Estimates, from a fitted model

ML-estimated band gap [electron-volts]:
strontium lithium sulfide (SrLi8S5) (P21/m), 4.1
P2Se1.2O1.8, 3.2
Ge1 Sb1 Te3, 0.43
ZnMoAs2O7, 3.3
zirconium gallium tin sulfide (ZrGa2SnS6), 1.8
thulium aluminum oxide (Tm2Al4O9), 6.6
Ge0.9Sn0.1Te, 0.62
Sn0.82Ge0.18Se, 0.9